Properties predicted by machine learning for possibly hypothetical materials (not first-principles results)

1. orthorhombic titanium monosilicide (001) on half-Heusler niobium iron antimonide (100): ML-r2SCAN+rVV10 with HSE06 band edges (remark: this method failed a lab check) n-type SBH 0.43 eV